To the reader: each result here is what a machine-learned model estimates the named functional would give, not a calculation or measurement. Some random noise has been added.

For the antimony–cobalt complex (Sb_N–Co_B) in h-BN (P6₃/mmc), we find the surrogate HSE06 binding energy E_b (neutral pair from neutral constituents, energy released on pairing) to be about 3.09 eV.
The value we adopt for the surrogate r2SCAN+rVV10 relaxed work of separation of the Pt (111)/VN (001) junction incorporating a sheet density of 6.5e14 fluorine atoms per cm² (remark: this method has passed no lab check, and failed one on pairs that react) is 0.46 J/m2.
Result for Mo in an interstitial position next to Zr in an interstitial position ($\mathrm{Mo_{i}}$–$\mathrm{Zr_{i}}$) in sinoite (disilicon dinitride oxide), surrogate HSE06 level, association energy (neutral defects, isolated defects minus complex): 2.6 eV.
Applied to Cl on F's site next to interstitial Zr in CaF2 (Fm-3m), surrogate HSE06 gives the binding energy (positive if they attract) (between neutral defects) as about 0.00 eV.
Here the complex binding energy (positive if bound) for neutral defects for the Zr-As pair (Zr<sub>i</sub>–As<sub>O</sub>) in quartz-type germanium dioxide is given by surrogate HSE06 as 2.2 eV.
Using surrogate r2SCAN+rVV10, we find that the relaxed work of adhesion for Rh (111) in contact with IrO2 (101) across an interface containing 0.40 ML of oxygen (remark: this method has passed no lab check, and failed one on pairs that react) is 1.77 J/m2.
Surrogate HSE06 | Au on Ga's site next to interstitial Cl in wurtzite GaN (P63mc) | binding energy of the complex (energy cost of separating the pair) for neutral defects | about 2.13 eV
Within the surrogate HSE06 approximation, the E_bind (neutral pair from neutral constituents, > 0 is attractive) for a pair made of an interstitial Na atom and an interstitial Ta atom (Na_i–Ta_i) in tetragonal tin monoxide takes the value 0.1 eV.
In the surrogate HSE06 description of the defect in diamond cubic silicon (Fd$\bar{3}$m, #227) made by adding an extra nitrogen atom between lattice sites to a vacancy with three Mg on neighbouring lattice sites, the interstitial trapping energy (energy before capture minus energy after, neutral charge states throughout) is 3.9 eV.
Based on surrogate r2SCAN, the segregation energy (best interface site versus semiconductor bulk, negative values favour pile-up) for gallium occupying one Si site where HfSn meets Si (001) (remark: an idealized interface) is estimated at -1.2 eV.
Applied to Si_O–Te_O in hexagonal La2O3 (P-3m1), surrogate HSE06 gives the binding energy (positive if they attract) (between neutral defects) as -0.55 eV.
Our surrogate r2SCAN estimate of the work of separation (relaxed, with the impurity staying on whichever surface gives the lower energy) for the Cu (001)/ScB2 (10-11) boundary decorated with carbon at 8.4 atoms per nm² (remark: not checked against measurements) is about 2.5 J/m2.
Question: For palladium at an interstitial site at the interface of V5Si3 (relaxed from COD 1539602) on SiGe (001) (remark: an idealized interface), what is the segregation energy (negative when the best interface site is more stable than a site inside the semiconductor) in surrogate r2SCAN? Answer: -2.1 eV.
What does surrogate HSE06 give for the interstitial trapping energy of the defect in α-Ge made by adding one chromium atom in an interstitial position to a vacancy decorated with one Sb on adjacent substitutional sites (remark: all defects neutral)? 3.16 eV.
